# Neural-network predictions for known or invented materials

formula  symmetry  functional  reflectance (λ = 550 nm) [%]
Pb15Cu4Ca8  P-3m1  ML-r2SCAN  65.2
Ni7ZnTe2  I4/mmm  ML-r2SCAN  62.6
PdHf4C2  Cmcm  ML-r2SCAN  42.2
Mg2InGe  P21/m  ML-r2SCAN  65.8
AlTa2Sc  P4/mmm  ML-r2SCAN  57.0
SnCo2FeTa16La3  Pmn2_1  ML-r2SCAN  56.8
Bi2AuAs  R-3m  ML-r2SCAN  88.0
TiRh2Zn  Fm-3m  ML-r2SCAN  47.1
Au3Cu9Zn7Mg2  C2/c  ML-r2SCAN  71.8
Ti3ZnIr3Pt  P-421m  ML-r2SCAN  55.0
Sc2CoZn  Cmcm  ML-r2SCAN  43.9
IrGe3  I4/mmm  ML-r2SCAN  50.8
Sr2Hf2Mg3B4Rh5  R3  ML-r2SCAN  46.7
Mg5AgSi4  C222  ML-r2SCAN  51.3
Pt5Y4Ca  P4/mmm  ML-r2SCAN  56.2
Y2Hf3CaN6  C2/m  ML-r2SCAN  6.4
Ti3Rh4Ga  P2  ML-r2SCAN  49.3
Cu4NbY  P4/mmm  ML-r2SCAN  54.1
Ti12Ag12IrS3  P63/mmc  ML-r2SCAN  55.9
Al6PdY  P4/mmm  ML-r2SCAN  58.6
Hf2Sc5Zn10Ge2W  Immm  ML-r2SCAN  53.4
Ga2In3Sr  Immm  ML-r2SCAN  68.8
Ti2Al2Rh2InSn  P-4m2  ML-r2SCAN  49.5
PbBa4Sb3O12  Im-3m  ML-r2SCAN  8.3